At the ML-r2SCAN+rVV10 level, monoclinic C₆H₁₈Cl₄P₂Ge (space group P2₁/c, No. 14) shows a hole eff. mass of 5.4 m_e.
At the ML-r²SCAN level, trigonal Rb₃NaMo₂O₈ (space group P-3m1, No. 164) shows a hole eff. mass of 8.2 m_e.
According to ML-r2SCAN+rVV10, cubic Rb₂AgIrCl₆ (space group Fm-3m, No. 225) has a hole eff. mass of 1.78 m_e.
According to ML-r2SCAN+rVV10, triclinic C₁₂H₁₄O₄S₃ (space group P-1, No. 2) has a hole eff. mass of 6.8 m_e.
According to ML-r2SCAN+rVV10, orthorhombic Ba₂Sr₂Y₂S₇ (space group Immm, No. 71) has a hole eff. mass of 1.03 m_e.
At the ML-r²SCAN level, trigonal Sr₆N₃H₂Br (space group P-3m1, No. 164) shows a hole eff. mass of 16.8 m_e.
At the ML-r2SCAN+rVV10 level, C12H12As2O4 (space group P-1) shows a hole eff. mass of 4.7 m_e.
At the ML-r2SCAN+U+rVV10 level, MgCl3·6H2O (space group C2/c) shows a hole eff. mass of 8.5 m_e.
According to ML-r²SCAN, monoclinic TlAgCuF₆ (space group C2, No. 5) has a hole eff. mass of 5.6 m_e.
According to ML-r2SCAN+U+rVV10, monoclinic Cu₃CdBr₈ (space group C2/m, No. 12) has a hole eff. mass of 2.97 m_e.
According to ML-r2SCAN+rVV10, monoclinic Fr₂Rb₂Li₈CdAs₆ (space group C2/c, No. 15) has a hole eff. mass of 0.76 m_e.
According to ML-r²SCAN, monoclinic Ba₈NaLi₃Re₄O₂₄ (space group C2/m, No. 12) has a hole eff. mass of 5.4 m_e.